* orthorhombic Na2MgH2Cl2 in Cmmm, orthorhombic: ML-r2SCAN+U+rVV10 shifted to the HSE06 gap direct absorption at 589 nm 0.0 per μm